ML estimates:

## Al0.0625Ga0.9375As0.125Sb0.875/Al0.5625Ga0.4375As0.3125Sb0.6875 on GaSb(001)
ML-HSE06+SOC results
remark: this method failed a lab check
electron barrier from the first layer into the second: 0.35 eV

## Si1−xGex (x = 0.34375)/Si1−xGex (x = 0.28125), strained to GaAs0.4375Sb0.5625 (110)
ML-HSE06+SOC results
remark: this method failed a lab check
electron barrier from the first layer into the second: 0.02 eV

## InxGa1−xN (x = 0.25)/In0.1875Al0.25Ga0.5625N, strained to In0.125Ga0.875N (0001)
ML-HSE06+SOC results
remark: this method failed a lab check
electron barrier from the first layer into the second: 0.43 eV

## In0.75Al0.0625Ga0.1875As/InxAl1−xAs (x = 0.625), strained to In0.875Al0.125As (001)
ML-HSE06+SOC results
remark: this method failed a lab check
electron barrier from the first layer into the second: 0.39 eV

## Si0.75Ge0.15625Sn0.09375/Cd0.0625Mg0.9375S0.75Se0.25, strained to Ge (110)
ML-HSE06+SOC results
remark: this method failed a lab check
electron barrier from the first layer into the second: 0.51 eV

## Si1−xGex (x = 0.53125)/Si1−xGex (x = 0.96875), strained to InP (001)
ML-HSE06+SOC results
remark: this method failed a lab check
electron barrier from the first layer into the second: 0.14 eV

## In0.5625Al0.4375As0.125P0.875/Zn0.4375Cd0.5625S0.6875Te0.3125, strained to ZnSe0.5625Te0.4375 (001)
ML-HSE06+SOC results
remark: this method failed a lab check
electron barrier from the first layer into the second: -0.54 eV

## AlSb/In0.25Al0.125Ga0.625As0.125Sb0.875, strained to InAs (110)
ML-HSE06+SOC results
remark: this method failed a lab check
electron barrier from the first layer into the second: -0.45 eV

## Al0.6875Ga0.3125As0.75P0.25/Hg0.3125Zn0.6875S0.125Se0.875 on AlP0.5625Sb0.4375(001)
ML-HSE06+SOC results
remark: this method failed a lab check
electron barrier from the first layer into the second: -0.72 eV

## Al0.375Ga0.625As0.875P0.125/InxGa1−xSb (x = 0.3125), strained to AlAs (001)
ML-HSE06+SOC results
remark: this method failed a lab check
electron barrier from the first layer into the second: -0.32 eV

## GaP0.375Sb0.625/Si0.0625Ge0.9375 on In0.3125Ga0.6875As(110)
ML-HSE06+SOC results
remark: this method failed a lab check
electron barrier from the first layer into the second: -0.50 eV

## InAs/In0.3125Al0.6875As on GaSb(001)
ML-HSE06+SOC results
remark: this method failed a lab check
electron barrier from the first layer into the second: 0.87 eV

## Al0.875Ga0.125As0.3125P0.6875/AlxGa1−xP (x = 0.875), strained to AlAs (001)
ML-HSE06+SOC results
remark: this method failed a lab check
electron barrier from the first layer into the second: -0.12 eV

## Si0.625Ge0.25Sn0.125/Si1−xGex (x = 0.625), strained to Si0.75Ge0.25 (001)
ML-HSE06+SOC results
remark: this method failed a lab check
electron barrier from the first layer into the second: 0.16 eV

## Ge/Zn0.5Cd0.5S on GaAs(001)
ML-HSE06+SOC results
remark: this method failed a lab check
electron barrier from the first layer into the second: -0.21 eV

## In0.3125Ga0.6875As0.875P0.125/InxGa1−xP (x = 0.75), strained to Si (001)
ML-HSE06+SOC results
remark: this method failed a lab check
electron barrier from the first layer into the second: 0.07 eV